Rough figures, taken from calculations and perturbed at random

| Crystal | Case | Method | Result |
|---|---|---|---|
| monoclinic HfO2 | Y at a site normally held by Hf next to a single H interstitial | approximate HSE06 | binding energy (positive if they attract) (between neutral defects) 5.45 eV |
| 4H-SiC | C occupying one Si site paired with a single Sc atom replacing Si at nearest-neighbour distance | approximate HSE06 | energy released by the reaction C_Si(0) + Sc_Si(0) + h⁺ → C_Si–Sc_Si(+1) 0.62 eV |